La2NHBr2 [Ibam], B on N's site | an ML model of the study of a defect (r2SCAN, against HSE06's band edges) (remark: further charges may be stable) | defect formation energy for a midgap Fermi level, minimized over the allowed atomic chemical potentials 1.60 eV
CsCaF3 [Pnma], Ca on Cs's site, in the growth that favours it most | ML-r2SCAN with HSE06 band edges (remark: further charges may be stable) | ΔHf (EF = E_VBM + Eg/2) -1.36 eV
Be2Mg3SiON4 [Pm], vacant Be site (Va_Be), Δμ at the growth limit of lowest defect ΔHf | ML-r2SCAN with HSE06 band edges (remark: further charges may be stable) | ΔHf (EF = E_VBM + Eg/2) 2.25 eV
PZT 75/25 [P1], Pb antisite on the Zr site (Pb_Zr), Δμ at the growth limit of lowest defect ΔHf | ML-r2SCAN with HSE06 band edges (remark: further charges may be stable) | ΔHf (EF = E_VBM + Eg/2) 0.72 eV